Estimated by a model fitted to DFT

{"compound": "tetragonal Hf5Te4(110) on a hexagonal Ru7B3(10-10) substrate", "method": "ML-r2SCAN+rVV10", "work of separation W_sep [J m-2]": 2.61}
{"compound": "Pn-3m Cu2O(111) on I41/amd CaCrO4(110)", "method": "ML-r2SCAN+rVV10", "work of separation W_sep [J m-2]": 1.19}
{"compound": "tetragonal Ba2HfS4(001) on a cubic BeS(100) substrate", "method": "ML-r2SCAN+rVV10", "work of separation W_sep [J m-2]": 1.36}
{"compound": "cubic Cu(110) on an orthorhombic SiSe2(010) substrate", "method": "ML-r2SCAN+rVV10", "remark": "this method failed a lab check: work of separation", "work of separation W_sep [J m-2]": 0.66}